# Surrogate-model predictions for materials that may not exist

Formula	Symmetry	Method	Mean imaginary part of the interband dielectric function from 800 to 2500 nm
GaPt6In	P4/mmm	ML-DFT-r2SCAN	26
Y3Ga4	R-3	ML-DFT-r2SCAN	40
Ca2ZnIn2Sn3	Cm	ML-DFT-r2SCAN	41
Pd5AuSi	P4/mmm	ML-DFT-r2SCAN	32
Pt4Si2Ti5	P2/m	ML-DFT-r2SCAN	43
La6Zn4Au6N	P-4m2	ML-DFT-r2SCAN	42
Y5Fe5Sb3As2	P6_3/mcm	ML-DFT-r2SCAN	24
La3ZnSn2	Cmmm	ML-DFT-r2SCAN	33
Zr2Zn3Al	P63/mmc	ML-DFT-r2SCAN	38
BaFe2Ge2	R-3m	ML-DFT-r2SCAN	24
Mn6MoZn	I4/mmm	ML-DFT-r2SCAN	36
Fe2GaB2	Cmmm	ML-DFT-r2SCAN	21
Ba4LaV10Cu4Pd4	Pmmm	ML-DFT-r2SCAN	33
NbTa2	P-3m1	ML-r2SCAN+rVV10	20
NdGa2B	P6_222	ML-DFT-r2SCAN	32
Mg5Zn4Al4	I4/m	ML-DFT-r2SCAN	70
Y2ThPd	Pnma	ML-DFT-r2SCAN	44
Ag2IrSn	I4/mmm	ML-DFT-r2SCAN	20
PdRuTe4	P2_1/c	ML-DFT-r2SCAN	21
CaScNi4P4	P4/mmm	ML-DFT-r2SCAN	23
Au2TiAl	P4/mmm	ML-DFT-r2SCAN	26
AlCaCu	P4/nmm	ML-DFT-r2SCAN	24
Ti2RhW3	P63/mmc	ML-DFT-r2SCAN	54
Li10Rh2H7	Pmm2	ML-DFT-r2SCAN	11
ZrSn5Au2	Fmmm	ML-DFT-r2SCAN	67
Pd7Ga2Te2	C2/m	ML-DFT-r2SCAN	36
In6O5N	C2/m	ML-DFT-r2SCAN	7
Lu4ZnCu3Pd8	Cm	ML-DFT-r2SCAN	35
LaY2Ni2B2N3	I4/mmm	ML-DFT-r2SCAN	11
ZrGa2Fe2O4	P-4m2	ML-DFT-r2SCAN	13
Sr2TaO4	I4/mmm	ML-r2SCAN+rVV10	2
ScTa3	I-4m2	ML-DFT-r2SCAN	54